Estimated by a model fitted to DFT

At the surrogate r²SCAN+rVV10 level, P4/mmm TiAl(101) on Fm-3m Co2MnSi(110) shows an interface separation energy of 4.14 J/m2.
At the surrogate r²SCAN+rVV10 level, a lanthanum disilicate (001) (P21/c)/yttrium orthovanadate (110) (I41/amd) junction shows an interface separation energy of 0.99 J/m2.
According to surrogate r²SCAN+rVV10, I4/mmm WSi2(110) on Pm-3m ZrRu(100) has an interface separation energy of 4.81 J/m2.
According to surrogate r²SCAN+rVV10, a lanthanum (0001) (P63/mmc)/titanium silicon carbide (0001) (P63/mmc) junction has an interface separation energy of 3.26 J/m2.
At the surrogate r²SCAN+rVV10 level, I4/mmm WSi2(001) on P42/mnm V8N(100) shows an interface separation energy of 4.99 J/m2.
According to surrogate r²SCAN+rVV10, a niobium nitride (10-10) (P-6m2)/strontium selenide (100) (Fm-3m) junction (remark: this method failed a lab check: work of separation) has an interface separation energy of 0.69 J/m2.
According to surrogate r²SCAN+rVV10, a lutetium monosulfide (100) (Fm-3m)/sodium (100) (Im-3m) junction has an interface separation energy of 0.39 J/m2.
According to surrogate r²SCAN+rVV10, a PtCoO2 (0001) (R-3m)/bismuth triiodide (0001) (R-3) junction (remark: this method failed a lab check: work of separation) has an interface separation energy of 1.68 J/m2.
According to surrogate r²SCAN+rVV10, a TmIn3 (100) (Pm-3m)/PdGa (100) (P213) junction has an interface separation energy of 2.11 J/m2.
According to surrogate r²SCAN+rVV10, a Co2FeAl (111) (Fm-3m)/silicon carbide (111)B (F-43m) junction (remark: this method failed a lab check: work of separation) has an interface separation energy of 3.95 J/m2.
At the surrogate r²SCAN+rVV10 level, P63/mmc Ta4AlC3(0001) on Pm-3m ScPt3(111) shows an interface separation energy of 4.92 J/m2.
According to surrogate r²SCAN+rVV10, P6/mmm MgB2(0001) on Fm-3m Cs2GeF6(111) (remark: this method failed a lab check: work of separation) has an interface separation energy of 0.27 J/m2.
At the surrogate r²SCAN+rVV10 level, a Zr5Al3C (0001) (P63/mcm)/Nb2AlC (0001) (P63/mmc) junction shows an interface separation energy of 4.4 J/m2.
At the surrogate r²SCAN+rVV10 level, Pm-3m MgPd(110) on P-4m2 Si3Ge(210) [diamond structure (310)] (remark: this method failed a lab check: work of separation) shows an interface separation energy of 2.24 J/m2.
At the surrogate r²SCAN+rVV10 level, a HfW2 (100) (Fd-3m)/strontium titanate (110) (Pm-3m) junction (remark: this method failed a lab check: work of separation) shows an interface separation energy of 2.32 J/m2.
At the surrogate r²SCAN+rVV10 level, a MgPd (111) (Pm-3m)/trivanadium silicide (111) (Pm-3n) junction shows an interface separation energy of 3.57 J/m2.
At the surrogate r²SCAN+rVV10 level, an ytterbium (100) (Fm-3m)/YIr2 (100) (Fd-3m) junction shows an interface separation energy of 2.99 J/m2.
According to surrogate r²SCAN+rVV10, a dicesium trisulfide (110) (Cmc21)/arsenic telluride (100) (C2/m) junction has an interface separation energy of 0.2 J/m2.
At the surrogate r²SCAN+rVV10 level, a nickel antimonide (10-10) (P63/mmc)/hafnium oxide (011) (Pbca) junction (remark: this method failed a lab check: work of separation) shows an interface separation energy of 0.7 J/m2.
According to surrogate r²SCAN+rVV10, Fd-3m Gd2Ti2O7(100) on R-3 MgPdF6(01-12) has an interface separation energy of 1.49 J/m2.
At the surrogate r²SCAN+rVV10 level, a discandium carbide (0001) (P-3m1)/PtTe (0001) (R-3m) junction shows an interface separation energy of 2.24 J/m2.
According to surrogate r²SCAN+rVV10, Cmcm ZrSi2(001) on P-3m1 SrMg2Sb2(10-11) (remark: this method failed a lab check: work of separation) has an interface separation energy of 0.92 J/m2.
At the surrogate r²SCAN+rVV10 level, a NbRu (111) (P4/mmm)/zinc germanium nitride (010) (Pna21) junction (remark: this method failed a lab check: work of separation) shows an interface separation energy of 3.64 J/m2.
According to surrogate r²SCAN+rVV10, a SrCaGe (101) (Pnma)/potassium tetrafluoroaluminate (102) (P4/mbm) junction has an interface separation energy of 0.69 J/m2.